Task: estimate the ML-r²SCAN+rVV10 result for the W(100)/ML ZrS3 contact.
Answer: W_ad (unrelaxed) 5.89 J/m2